Estimates, from a fitted model

For each compound: ML-estimated lattice constant a [Å]; ML-estimated Debye temperature θ_D [kelvins]; ML-estimated hardness [GPa]
Mn$_3$As$_2$Te$_6$ (P$\bar{3}$1c, #163) is 5.758, 160, 1.2
Rb$_{0.97}$Zn$_{0.53}$Fe$_{1.47}$F$_6$ (Fd$\bar{3}$m, #227) is 9.15, 340, 3.1
Sr$_{0.7}$Mg$_{0.3}$MnO$_2$ (P4/mmm, #123) is 4.356, 440, 5.8
Hf$_5$FeSb$_3$ (P6$_3$/mcm, #193) is 8.53, 260, 5.4
R-3m Fe3Si0.05Sn1.95 is 5.540, 300, 3.8
CaScZn$_6$ (Pm$\bar{3}$m, #221) is 6.078, 350, 4.0
K$_4$Hf$_2$Ge$_3$O$_{12}$ (R$\bar{3}$c, #167) is 7.43, 420, 5.8
Ta$_{0.129}$Nb$_{0.731}$CoSb (F$\bar{4}$3m, #216) is 6.60, 350, 7.2
GaOs$_2$C (P6$_3$/mmc, #194) is 3.251, 320, 9
BaCoTaSb$_2$ (I4/mmm, #139) is 5.032, 200, 3.4
Na$_3$VSe$_4$ (P$\bar{4}$3m, #215) is 7.78, 150, 1.0
Co$_{26}$Fe$_{13}$Zn$_{11}$ (Fm$\bar{3}$m, #225) is 5.469, 400, 3.1
F-43m NiCr4CdSe8 is 10.14, 250, 3.8
GeZn$_3$As$_4$Ag$_2$ (P$\bar{3}$m1, #164) is 5.623, 250, 3.0
SbCrSe$_2$O (P4/nmm, #129) is 4.057, 240, 3.0
Mo$_{0.82}$Ta$_{0.18}$S$_2$ (P6$_3$/mmc, #194) is 3.203, 300, 5.3
F-43m TiSnRh is 6.105, 300, 5.2
antiperovskite Rb$_3$BrO is 5.340, 170, 0.8
ZrZn$_3$ (P6$_3$/mmc, #194) is 4.269, 350, 3.7
LaSr$_{0.78}$Ba$_{0.22}$NiO$_4$ (I4/mmm, #139) is 3.799, 390, 7.4
Ba$_2$Cu$_2$Sb$_2$O (P6$_3$/mmc, #194) is 4.469, 230, 3.1
Eu$_4$OF$_6$ (P6$_3$mc, #186) is 7.13, 290, 3.8
SiNi$_5$Ge (P6$_3$/mmc, #194) is 4.595, 440, 5.2
LuCrAsO (P4/nmm, #129) is 3.828, 260, 4.9